# Output of a DFT surrogate for known or invented materials (not first-principles results)

ML-r²SCAN predicts that Ta13Sc3 in Amm2 has a states at the Fermi level of 1.2 per eV per atom.
ML-r²SCAN predicts that TiNi₂Si in Fm3̄m has a states at the Fermi level of 0.56 per eV per atom.
ML-r²SCAN predicts that AlPdLi₂ in F4̄3m has a states at the Fermi level of 0.34 per eV per atom.
ML-r²SCAN gives AlPd₂Y in P6₃/mmc a states at the Fermi level of 0.54 per eV per atom.
ML-r²SCAN gives TiSn₂Ge₂Os in Pm a states at the Fermi level of 0.35 per eV per atom.
ML-r²SCAN gives AgTiV in C2/m a states at the Fermi level of 0.7 per eV per atom.
ML-r2SCAN+U predicts that Co₆Cu₂Sr₇BaO₂₄ in Amm2 has a states at the Fermi level of 0.35 per eV per atom.
ML-r2SCAN+rVV10 gives Pb₂Rb₃Br₉ in P3̄m1 a states at the Fermi level of 0.12 per eV per atom.
ML-r²SCAN gives Ga₄MgSr₃ in P4/mmm a states at the Fermi level of 0.42 per eV per atom.
ML-r²SCAN gives BiInSe2 in C2/m a states at the Fermi level of 0.029 per eV per atom.
ML-r²SCAN gives Ca7Mg7Si2Ag8 in P-3m1 a states at the Fermi level of 0.41 per eV per atom.
ML-r²SCAN gives Zn6CuAgMo in P-62c a states at the Fermi level of 0.34 per eV per atom.